compound & symmetry & case & functional & RPBE-calculated adsorption energy E_ads for OH [eV] \\
\hline
Sr2Ca17 & R-3m & (0001) surface & ML-RPBE & -2.22 \\